{"formula": "Cr3Si/InAs(110) metal-semiconductor junction", "xc": "ML-r²SCAN", "interface energy [J/m²]": 2.03}
{"formula": "HfNi2Si2/diamond(001) metal-semiconductor junction", "xc": "ML-r²SCAN", "interface energy [J/m²]": 3.89}
{"formula": "LuSi/diamond(111) metal-semiconductor junction", "xc": "ML-r²SCAN", "interface energy [J/m²]": 3.09}
{"formula": "ScGa3/CdZnTe2(001) metal-semiconductor junction", "xc": "ML-r²SCAN", "interface energy [J/m²]": 0.14}
{"formula": "ZrGe/AlAs(001) metal-semiconductor junction", "xc": "ML-r²SCAN", "interface energy [J/m²]": 0.70}
{"formula": "La2Sb/InP(001) metal-semiconductor junction", "xc": "ML-r²SCAN", "interface energy [J/m²]": -1.46}
{"formula": "TaV2 on c-BN(001)", "xc": "ML-r²SCAN", "interface energy [J/m²]": 2.91}
{"formula": "VNi2Ga/Ge(001) metal-semiconductor junction", "xc": "ML-r²SCAN", "interface energy [J/m²]": 0.63}
{"formula": "PdGe on BAs(001)", "xc": "ML-r²SCAN", "interface energy [J/m²]": 0.80}
{"formula": "ZrNi2Ga/In2AsP(110) metal-semiconductor junction", "xc": "ML-r²SCAN", "interface energy [J/m²]": 0.17}
{"formula": "TaMoN on β-Ga2O3(-201)", "xc": "ML-r²SCAN", "interface energy [J/m²]": -1.96}
{"formula": "BaSi/InAs(110) metal-semiconductor junction", "xc": "ML-r²SCAN", "interface energy [J/m²]": -0.75}